ML estimates for possibly hypothetical materials

Calculations on Sc3Ti9Au4N6 in I-42m with ML-GGA-PBEsol yield a phonon-limited resistivity at 300 K of 53 μΩ cm.
With ML-r²SCAN+rVV10 with HSE06 band edges, we obtain for P on the S site in Sc₂S₉ in P1̄ (remark: further charges may be stable) a transition level above valence band (0/-1) of 0.96 eV.
Calculations on ScFeO3 in C2/c with ML-r²SCAN yield a mean linear thermal expansion at 300 K of 6.2 ppm/K.
Calculations on the (01-13) surface of Cr2GeO5 in P-3m1 (from the bulk band edges) with ML-HSE yield an ionization energy of 7.50 eV.
Calculations on monolayer ZrNCl on Cd(0001) with ML-r²SCAN+rVV10 with HSE06 band edges (remark: this method failed a lab check) yield an electron barrier of 0.12 eV.
With ML-r²SCAN with HSE06's shift, we obtain for amorphous Hf36Zr26Ta22Si16 oxide (remark: a learned potential made the glass; this method failed a lab check) an estimated Tauc gap of 5.06 eV.
Calculations on Pnma YScO3(001) on P63/m Ba4Ta2O9(10-10) with ML-r²SCAN+rVV10 (remark: this method failed a lab check) yield a work of separation of 0.87 J/m².
Calculations on Ca0.5Pb0.5SnO3/BaTiO3 on KTaO3(001) with an ML model of a dielectric-dependent hybrid + SOC (remark: this method failed a lab check) yield a hole barrier from the first layer into the second of 0.47 eV.
Calculations on CaLa₃Pt₂(130) in Pmc2₁ with ML-RPBE yield an adsorption energy of OH by RPBE of -2.19 eV.
With ML-r²SCAN+rVV10, we obtain for La8As3PTe4 in R-3m a bulk modulus of 67 GPa.
Calculations on a neutral Ag vacancy in Cs₂Ag₂TiTe₄ in P2₁ (Ag-rich) with ML-r²SCAN yield a formation energy of 0.84 eV.
Calculations on SrMg₂ZnF₈ in P2/m with ML-HSE yield an estimated band gap of 7.79 eV.
With ML-r²SCAN, we obtain for Ba₂Sr₆AgPd₂₇ in C2 a plasma frequency of 2.31 eV.
With ML-r²SCAN+rVV10, we obtain for C2/m CuAl(001) on Fm-3m KH(110) (remark: this method failed a lab check) a work of separation of 1.23 J/m².
Calculations on Ta₇Mo in Cmmm with ML-r²SCAN+rVV10 yield an estimated band gap of 0.00 eV.
With ML-r²SCAN, we obtain for PuB6 in Cmmm a plasma energy in r2SCAN of 1.29 eV.
With ML-r²SCAN with HSE06 band edges, we obtain for a WN/SiGe(110) Schottky junction (remark: this method failed a lab check) an electron barrier of 0.55 eV.
With ML-r²SCAN, we obtain for Ca₃W₂(101̄) in C2/m a work function of 2.75 eV.
Calculations on Na₂LiScF₆(010) in P2₁/c with ML-r²SCAN+rVV10 yield a surface energy of 0.65 J/m².
Calculations on InCr₂Se₄ in Fd3̄m with ML-r²SCAN yield a bulk modulus of 68 GPa.
Calculations on NiFe₃O₆ in P1 with ML-r²SCAN+U yield a shear modulus of 83 GPa.
Calculations on Pt(001) on BiOCl(001) (matlockite structure) with ML-r²SCAN+rVV10 with HSE06 band edges yield an electron barrier of 0.32 eV.
With ML-r²SCAN, we obtain for PtTe2 on diamond(111) an interface energy of 3.65 J/m².
With ML-r²SCAN, we obtain for Nb/Si site exchange in Nb₅Si₃ in I4/mcm (charge: 0) an energy to exchange two nearby atoms of 4.06 eV.